Estimated by a model fitted to DFT

With estimated HSE06, we obtain for Si on the N sublattice immediately neighbouring a single N interstitial in wurtzite AlN in P63mc (remark: shallow levels aren't counted) a (-1/-2) level measured from the valence band maximum of 3.77 eV.
With ML-HSE06, we obtain for a Ba atom occupying a Si site paired with an O interstitial in 4H-SiC (remark: shallow levels aren't counted) a 0/-1 level, VBM-referenced of 1.67 eV.
With ML-estimated HSE06, we obtain for one Co atom in an interstitial position in the first coordination shell of the Cl_O substitutional defect in cubic Sc2O3 in Ia-3 (remark: shallow levels aren't counted) a transition level for -1/-2 relative to the VBM of 5.53 eV.
With surrogate HSE06, we obtain for Mo on In's site next to W on In's site in bixbyite In2O3 (remark: shallow levels aren't counted) a ε(+4/+3) above the valence band maximum of 2 eV.
With estimated HSE06, we obtain for a complex of rhenium substituting for gallium and an O_i interstitial in beta-Ga2O3 (remark: shallow levels aren't counted) a transition level above valence band (+2/+1) of 2.13 eV.
With surrogate HSE06, we obtain for an extra Si atom between lattice sites adjacent to an interstitial N atom in α-quartz SiO2 (remark: shallow levels aren't counted) a E(+1/-1) − E_VBM of 6.19 eV.
Calculations on a nearest-neighbor pair of an extra, interstitial Ni atom and P substituting for O in θ-Al2O3 with estimated HSE06 (remark: shallow levels aren't counted) yield a thermodynamic 0/-1 level above the valence band of 4.46 eV.
With ML-estimated HSE06, we obtain for K on Si's site next to a vacancy of Si in β-Si3N4 (remark: shallow levels aren't counted) a thermodynamic charge transition level (0/-1) from the valence band of 1.49 eV.
With surrogate HSE06, we obtain for the first-neighbour pair formed by an extra Na atom between lattice sites and substitutional P on the Ge site in diamond-cubic Ge in Fd-3m (remark: shallow levels aren't counted) a (+2/0) level measured from the valence band maximum of 0.52 eV.
Calculations on Mo on the Ge sublattice in the first coordination shell of a single Al atom replacing Ge in rutile GeO2 with estimated HSE06 (remark: shallow levels aren't counted) yield a transition level above valence band (0/-1) of 3.42 eV.
With ML-estimated HSE06, we obtain for Mo on the La sublattice and C substituting for La on neighbouring sites in hexagonal La2O3 (remark: shallow levels aren't counted) a thermodynamic charge transition level (-4/-6) from the valence band of 4.78 eV.
With surrogate HSE06, we obtain for the V_Al defect paired with P substituting for As at nearest-neighbour distance in zinc-blende AlAs (remark: shallow levels aren't counted) a (-1/-2) level measured from the valence band maximum of 1.12 eV.
With ML-predicted HSE06, we obtain for the K_i defect paired with one Fe atom in an interstitial position at nearest-neighbour distance in monoclinic HfO2 (remark: shallow levels aren't counted) a transition level for +2/+1 relative to the VBM of 3.32 eV.
With surrogate HSE06, we obtain for F on O's site next to Nb on Zn's site in InGaZnO4 in P2/m (an ordered alloy) (remark: shallow levels aren't counted) an energy of the +4/+3 transition above the valence band top of 1.82 eV.
Calculations on a N_O substitution next to Te at an O site in tetragonal SnO with ML-estimated HSE06 (remark: shallow levels aren't counted) yield a transition level above valence band (+2/+1) of 0.13 eV.
With surrogate HSE06, we obtain for I on the O site next to substitutional La on the Sr sublattice in tetragonal SrTiO3 (remark: shallow levels aren't counted) a transition level above valence band (+5/+4) of 0.32 eV.
Calculations on Te substituting for Si as a nearest neighbour of a single Ag atom replacing Si in diamond cubic Si in Fd-3m with surrogate HSE06 (remark: shallow levels aren't counted) yield a location of ε(0/-1) above the valence band edge of 0.91 eV.
Calculations on C on Te's site next to Re on Cd's site in zinc-blende CdTe in F-43m with ML-estimated HSE06 (remark: shallow levels aren't counted) yield a +1/-1 level, VBM-referenced of 0.26 eV.
Calculations on the Mg_C-Ti_C pair in diamond with surrogate HSE06 (remark: shallow levels aren't counted) yield a -1/-2 thermodynamic level (from VBM) of 5.02 eV.
Calculations on the Fe_W-H_i pair in tungstenite (WS2) in P63/mmc with ML-estimated HSE06 (remark: shallow levels aren't counted) yield a E(+1/-1) − E_VBM of 0.29 eV.
With ML-HSE06, we obtain for Al on Mg's site next to C on Mg's site in rock-salt MgO (remark: shallow levels aren't counted) a transition level above valence band (+1/0) of 5.06 eV.
Calculations on the V_O-Cr_i complex in monoclinic ZrO2 in P21/c with surrogate HSE06 (remark: shallow levels aren't counted) yield a transition level above valence band (+1/0) of 4.02 eV.
Calculations on O at an interstitial site next to the Cu_i defect in zinc-blende ZnTe with ML-predicted HSE06 (remark: shallow levels aren't counted) yield a thermodynamic +1/-1 level above the valence band of 1.96 eV.
With ML-estimated hybrid DFT (HSE06), we obtain for a pair made of a F dopant on an O site and the vanadium interstitial in anatase (TiO2) (remark: shallow levels aren't counted) a (+2/+3) charge transition level above the VBM of 3.02 eV.